Estimates, from a fitted model

For each compound: ML-estimated volume per atom [Å³/atom]; ML-estimated bulk modulus [GPa]; ML-estimated maximum zone-centre phonon frequency [cm^-1]; ML-estimated enthalpy of formation [eV/atom]
Rb2Tl4Zn3Te2S4: 28.7 23.1 299 -0.71
TmH2O: 9.62 79 1947 -1.84
Rb2MgSi5H2N6O2: 13.27 74 1724 -1.45
K2Ga2Sb2O7: 17.59 40.7 793 -1.93
FeSbSe: 18.14 101 321 -0.28
Cs8Zr3CdF22: 20.1 23.2 557 -3.50
Cs2Hg3S3O10: 18.49 27.7 1092 -1.39
CsTbP2H2CO7: 14.07 41.7 2212 -2.32
Bi7NiN4: 21.8 61 437 0.23
AlNbF6: 12.82 34.9 681 -3.45
GdHS: 15.96 89 853 -1.70
Sm2CuSi2Se2O14: 13.33 75 1086 -2.29
Ho3Se4O12F: 15.52 55 863 -2.27
HfSO4: 13.66 71 1143 -2.55
AuSbH3.95I0.05NO4F: 11.62 27.8 2802 -0.88
La(RbO)3 (P63/m): 23.8 35.6 413 -2.18